Surrogate-model predictions:

[ML-r²SCAN+rVV10] bilayer of AcAgP2Se6 (remark: this method failed a lab check): W_sep = 0.264 J/m2
[an ML model of a dielectric-dependent hybrid with spin–orbit coupling] LaGa0.75Sc0.25O3/calcium titanate heterojunction grown on K0.5Ag0.5TaO3(001) (remark: this method failed a lab check): VBM of LaGa0.75Sc0.25O3 relative to CaTiO3 = -0.14 eV
[ML-r²SCAN] RhW15 (Pm-3m): free-carrier plasma frequency = 5.57 eV
[ML-r²SCAN] colquiriite-type LiSrAlF6: r2SCAN-calculated ε_inf = 1.95
[ML-HSE06] Sr3Co(CN)3 (P63/m), La substituting for N (remark: further charges may be stable): (0/+) defect level above the top of the valence band = 0.79 eV
[ML-r²SCAN] Zr (P6/mmm), dilute Mg impurity: impurity solution energy relative to its pure element = 0.26 eV
[ML-r²SCAN] Mn13BiMo13 (Im-3m): K_0 = 147 GPa
[ML-r²SCAN] Pt (P63/mmc), dilute P impurity: impurity solution energy relative to its pure element = 0.02 eV
[ML-r²SCAN+rVV10] Ge4TeS3 (R3m), (11-20) surface, from the bulk band edges: ionization potential = 4.59 eV
[ML-r²SCAN] a-SiO2/a-HfO2 (oxide layer: 50% Ba + 50% V) (remark: a learned potential made the glass; this method failed a lab check; the HfO2 is largely crystalline): Vth change = -0.775 V
[ML-r²SCAN+rVV10] magnesium pyrovanadate (001) [P-1] on top of zinc silicon arsenide (110) [I-42d] (remark: this method failed a lab check): ideal work of separation = 0.56 J/m2
[ML-r²SCAN] CsCaRhF6 (Imma): average linear thermal expansion coefficient at 300 K = 15.6 10⁻⁶/K
[ML-r²SCAN] Ca10Ga3Sb3 (P-1): modulus of rigidity = 22.0 GPa
[ML-r²SCAN] YPd3/cadmium selenide (0001) Schottky contact: interfacial energy γ = 0.04 J/m2
[ML-r²SCAN+rVV10] scandium monoselenide (100) [Fm-3m] on top of platinum diselenide (0001) [P-3m1] (remark: this method failed a lab check): ideal work of separation = 0.91 J/m2
[ML-r²SCAN] Pt10C9 (P21/m), (11-2) surface plane: work function = 5.39 eV
[ML-r²SCAN+rVV10] I4/mmm SnF4(001) on R-3c Al2O3(01-12), fit 2 (remark: this method failed a lab check): ideal work of separation = 0.81 J/m2
[ML-HSE06 with spin-orbit coupling] Li2Ca2SiTe (Pmc21): estimated band gap = 0.55 eV
[ML-r²SCAN] Li2CdSnOS3 (Cm), neutral vacant O site, O-rich: E_f = 3.09 eV
[ML-r²SCAN with HSE06 band edges] iridium/AlGaSb2(001) Schottky contact (remark: this method failed a lab check): n-type barrier height = 0.55 eV
[ML-r²SCAN] nickel diarsenide/cadmium selenide (000-1) Schottky contact: interfacial energy γ = 0.97 J/m2
[ML-r²SCAN+rVV10] platinum(001) coating on titanium monosilicide (001) (FeB type) (remark: this method failed a lab check): ideal work of separation = 4.94 J/m2
[ML-r²SCAN with hybrid band edges] a-Gd0.5Mg0.5O0.91N0.23–4H-SiC interface (remark: a learned potential made the glass; this method failed a lab check): conduction band offset (Gd0.5Mg0.5O0.91N0.23 minus 4H-SiC) = -0.35 eV
[ML-r²SCAN] SrBaOS (P63mc), at T = 300 K: κ_L (isotopically pure) = 3.5 W m-1 K-1